{"formula": "MoFe2P12", "sg": "Pbcn", "case": "hydrogen interstitial defect", "xc": "ML-HSE06", "remark": "further charges may be stable", "transition level ε(0/+1) measured from the VBM [eV]": 0.54}
{"formula": "junction between Al0.25Ga0.75As0.8125P0.1875 and In0.1875Ga0.8125As0.625P0.375 grown on GaAs0.875P0.125(001)", "xc": "ML-HSE06 + spin-orbit coupling", "remark": "this method failed a lab check", "valence-band offset (Al0.25Ga0.75As0.8125P0.1875 minus In0.1875Ga0.8125As0.625P0.375) [eV]": -0.10}